# Output of a DFT surrogate for real and hypothetical materials

[ML-r2SCAN+rVV10] CuZn(110)/GeO2(110) (rutile type) stack (remark: this method failed a lab check): interfacial work of separation = 1.20 J/m²
[ML-r2SCAN+rVV10 with HSE06 band edges] SrZn2As2(0001)/ScNbO4(010) junction: valence band lineup (SrZn2As2 measured from ScNbO4) = 4.02 eV
[ML-DFT (r2SCAN)] Ba5In3Ga2Sn in P-6m2: formation energy per atom = -0.61 eV per atom
[ML-DFT (r2SCAN)] Cu2HfS3 in P21/m: electronic contribution to the dielectric constant from r2SCAN = 8.1
[ML-DFT (r2SCAN)] B0.56Al0.4Zr0.04OxNy glass (N/(N+O) = 0.31) (remark: a learned potential made the glass): static dielectric constant = 6.90
[ML-r2SCAN+rVV10] SrPaInTcO7 in Fd-3m: shear modulus = 72 GPa
[ML-hybrid DFT (HSE06)] AgYSnSeS2 in Cmcm: estimated VBM–CBM gap = 1.75 eV
[ML-r2SCAN with HSE06 band edges] interface between Zr3Au and c-BN(001) (remark: this method failed a lab check): ΦBn = 3.29 eV